Crystal  Space group  Functional  Result
In₂SiGeTe₄S₂  C2/m  ML-HSE06 with spin-orbit coupling where it matters, averaged at 300 K, over all directions  mean hole mass in HSE06 0.46 mₑ
Al₂Ac₃Cs₃C₈N₁₄  P2₁  ML-DFT (r2SCAN)  hole mass 4.3 m_e
HfH₂₀C₂₄S₂O₁₂  R3c  ML-r2SCAN+rVV10  hole mass 11.7 m_e
CoBaCsF₆  F4̄3m  ML-r2SCAN+U  hole mass 31.7 m_e
LuLiTe₂  P3m1  ML-r2SCAN+rVV10  hole mass 0.55 m_e
Sr2IrNbO6  R32  ML-DFT (r2SCAN)  hole mass 2.24 m_e
PaPrO₄  R3̄m  ML-DFT (r2SCAN)  hole mass 1.72 m_e
AuAlN₂  R3m  ML-HSE06 with spin-orbit coupling where it matters, averaged at 300 K, over all directions  mean hole mass in HSE06 0.63 mₑ
K₂TeO₃  P2₁/c  ML-r2SCAN+rVV10  hole mass 4.4 m_e
W₄CaRa₃Ba₈O₂₄  P1̄  ML-DFT (r2SCAN)  hole mass 6.3 m_e
Li₅PSe₄F₂  Amm2  ML-DFT (r2SCAN)  hole mass 1.02 m_e
CoLi₂Se₂  Ibam  ML-DFT (r2SCAN)  hole mass 1.86 m_e
CdTb₂S₄  Fd3̄m  ML-r2SCAN+rVV10  hole mass 1.01 m_e
Na2ZnGe2Se6  I4/mcm  ML-r2SCAN+rVV10  hole mass 1.14 m_e
Si3Mo2Pt4O18  P3  ML-DFT (r2SCAN)  hole mass 5.6 m_e
K₂Cs₃AtS₆  C2/m  ML-DFT (r2SCAN)  hole mass 4.2 m_e
HgRa₂S₃  Pnma  ML-r2SCAN+rVV10  hole mass 1.58 m_e
Zn2Al2SeS3  C2  ML-r2SCAN+rVV10  hole mass 0.84 m_e
HfY₂Ca₂Si₃O₁₃  P4/nmm  ML-DFT (r2SCAN)  hole mass 3.7 m_e
Li₂Cs₂GeO₄  P1̄  ML-DFT (r2SCAN)  hole mass 7.1 m_e
K₂PoO₂  P3₂21  ML-DFT (r2SCAN)  hole mass 3.6 m_e
W₂LaCaO₆  P2  ML-r2SCAN+U  hole mass 3.9 m_e
Cu₆NaKS₄  C2/m  ML-r2SCAN+rVV10  hole mass 0.68 m_e
Rb₂AgBF₆  P1  ML-DFT (r2SCAN)  hole mass 11.8 m_e